Approximate values from a learned model for possibly hypothetical materials

compound; symmetry; functional; electronic permittivity
hexagonal ScAlVInO6; P63/mmc; ML-r2SCAN+U and HSE06; 4.03
monoclinic BaLiNb2VTeO12; P21/c; ML-DFT-r2SCAN; 4.29